Estimates, from a fitted model

For each compound: ML-estimated Young's modulus [GPa]; ML-estimated Debye temperature [K]; ML-estimated modulus of compression [GPa]
Sc3Mn2Rh6, 170, 323, 170
B$_{5}$Y$_{2}$, 254, 683, 150
Hf$_{0.77}$Ta$_{0.23}$, 91, 154, 110
BePt, 227, 356, 230
Hf$_{0.6}$Ta$_{0.4}$B, 432, 512, 240
TaTiCN, 471, 649, 320
Rb3Sn3H5B, 24.4, 175, 16
Cu$_{2}$O$_{4}$Si, 143, 479, 100
Nb$_{1.9}$Mn$_{1.1}$, 191, 373, 200
cubic Ni$_{4}$Sb$_{2.1}$Sn$_{9.9}$ (Im$\bar{3}$), 103, 244, 90
Zr2.1Cr0.9, 81, 248, 100
CMn1.96Fe0.04 (P63/mmc), 252, 538, 170
Co0.952Ni0.048, 209, 455, 190
HfN$_{5}$Nb$_{4}$, 430, 503, 300
LiEu$_{0.15}$Y$_{0.85}$F$_{4}$, 91, 409, 77
Ti$_{3.14}$Al$_{0.5628}$Mn$_{0.2412}$Pd$_{0.056}$, 141, 401, 110
Ni$_{0.91}$Cr$_{0.09}$, 234, 461, 200
C$_{5}$HfTiVYbZr, 329, 539, 210
Ce$_{4}$InNi, 51, 164, 38
AlFe$_{3}$N, 327, 583, 220
cubic In$_{0.92}$Ni$_{4}$Sb$_{10.77}$Sn$_{1.23}$ (Im$\bar{3}$), 108, 250, 80
Sc$_{0.8}$Zr$_{1.2}$Ni, 73, 254, 100
tetragonal GeMn$_{2}$ (I4/mmm), 136, 358, 80
Mn0.94Ni0.06GaPt, 124, 263, 130